Estimates from a network trained on simulations for real and hypothetical materials.

We ran ML-r2SCAN+rVV10 with HSE06 band edges on CaB2O4 (001) deposited on tetragonal GeO2 (100) and found that its Ev(CaB2O4) - Ev(GeO2) is 0.9 eV.
When trigonal GeO2 (01-11) deposited on OsP2 (010), lattice match 3 is calculated with ML-r2SCAN+rVV10 with HSE06 band edges, the Ev(GeO2) - Ev(OsP2) is -2.9 eV.
We ran ML-r2SCAN+rVV10 with HSE06 band edges on AlInN2 (010) [wurtzite (10-10)] deposited on WSe2 (0001) and found that its Ev(AlInN2) - Ev(WSe2) is -0.6 eV.
We ran ML-r2SCAN+rVV10 with HSE06 band edges on R-3m NaInSe2(11-20) on C2/c Nb2O5(100) and found that its Ev(NaInSe2) - Ev(Nb2O5) is 2.5 eV.
When CuAlS2 (101) deposited on cubic ZnS (110), lattice match 2 is calculated with ML-r2SCAN+rVV10 with HSE06 band edges, the Ev(CuAlS2) - Ev(ZnS) is 0.8 eV.
We ran ML-r2SCAN+rVV10 with HSE06 band edges on YNiSb (110) deposited on SrBi2Ta2O9 (100), lattice match 2 and found that its Ev(YNiSb) - Ev(SrBi2Ta2O9) is 3.1 eV.
We ran ML-r2SCAN+rVV10 with HSE06 band edges on SnO (001) deposited on HfSe3 (001) and found that its Ev(SnO) - Ev(HfSe3) is 0.7 eV.
When F-43m SiC(110) on F-43m BN(100) is calculated with ML-r2SCAN+rVV10 with HSE06 band edges, the Ev(SiC) - Ev(BN) is 0.8 eV.